Surrogate-model predictions

## film of BaSnF6(10-10) on Er2O2Se(01-11)
estimated r2SCAN+rVV10 results
ideal work of separation (W_sep): 0.61 J m⁻²

## Pm-3m PaIr3(111) on P6/mmm YCu5(0001)
estimated r2SCAN+rVV10 results
ideal work of separation (W_sep): 4.13 J m⁻²

## Pm-3m Ti3InN(100) on Pbam PbZrO3(001)
estimated r2SCAN+rVV10 results
remark: this method failed a lab check: work of separation
ideal work of separation (W_sep): 3.11 J m⁻²

## film of Pt3Si(11-1) on ZrW2(111)
estimated r2SCAN+rVV10 results
ideal work of separation (W_sep): 5.69 J m⁻²

## film of RbGeI3(110) on BaSnO3(110)
estimated r2SCAN+rVV10 results
ideal work of separation (W_sep): 0.7 J m⁻²

## Fm-3m Co(111) on Im-3m V(111)
estimated r2SCAN+rVV10 results
ideal work of separation (W_sep): 4.74 J m⁻²

## Fm-3m TiC(100) on R-3m Pt3Te4(0001)
estimated r2SCAN+rVV10 results
ideal work of separation (W_sep): 0.64 J m⁻²

## film of MnPd(110) on Ta2Ni(101)
estimated r2SCAN+rVV10 results
ideal work of separation (W_sep): 3.98 J m⁻²

## F-43m SiC(110) on Cc Cu2SiSe3(010)
estimated r2SCAN+rVV10 results
ideal work of separation (W_sep): 1.54 J m⁻²

## film of Nb6C5(110) on BP(110)
estimated r2SCAN+rVV10 results
remark: this method failed a lab check: work of separation
ideal work of separation (W_sep): 2.91 J m⁻²

## film of Ru(10-10) on Zr2Si(101)
estimated r2SCAN+rVV10 results
ideal work of separation (W_sep): 5.16 J m⁻²

## Cd(0001) bonded to α-silicon nitride-type Si3N4(10−10)
estimated r2SCAN+rVV10 results
remark: this method failed its lab check
separation work: 1.13 J m⁻²